Within ML-r2SCAN+rVV10, I213 Hg3S2Cl2(100) on P42/mnm TiO2(100) (remark: this method failed a lab check) is found to have a work of separation W_sep of 0.48 J/m^2.
Within ML-r2SCAN+rVV10, C₄H₉O₃ReS (021) (Cmcm, No. 63) (from the bulk band edges) is found to have a VBM depth below vacuum of 4.96 eV.